A fitted model's guesses for possibly hypothetical materials (not simulated directly)

With ML-r2SCAN with HSE06 band edges, we obtain for NiGe on diamond(001) (remark: this method failed a lab check) an electron barrier height of 4.57 eV.
With ML-r2SCAN with HSE06 band edges, we obtain for RhPb/diamond(001) (remark: this method failed a lab check) an electron barrier height of 4.41 eV.
With ML-r2SCAN with HSE06 band edges, we obtain for Zr$_2$Cu/InAlP$_2$(001) (remark: this method failed a lab check) an electron barrier height of 0.92 eV.
Calculations on yttrium monotelluride/germanium(110) with ML-r2SCAN with HSE06 band edges (remark: this method failed a lab check) yield an electron barrier height of 0.65 eV.
Calculations on TaRh$_3$/indium phosphide (110) with ML-r2SCAN with HSE06 band edges (remark: this method failed a lab check) yield an electron barrier height of 0.41 eV.
Calculations on Sc5Si3 on Si(110), with segregated La with ML-r2SCAN with HSE06 band edges (remark: this method failed a lab check) yield an electron barrier height of 0.24 eV.
With ML-r2SCAN with HSE06 band edges, we obtain for tungsten mononitride/zinc oxide (0001) (remark: this method failed a lab check) an electron barrier height of -0.57 eV.
With ML-r2SCAN with HSE06 band edges, we obtain for NbPd$_3$/3C-SiC(110) (remark: this method failed a lab check) an electron barrier height of 0.65 eV.